Compound; Symmetry; Method; Intraband plasma frequency [eV]
Sc3As; Cmcm; ML-r²SCAN; 1.82
La35GaRh7Au7; P6/mmm; ML-r²SCAN; 1.68
MnPdAs6; C2/m; ML-r²SCAN; 2.66
Ca4HfSn3; I4/mcm; ML-r²SCAN; 1.08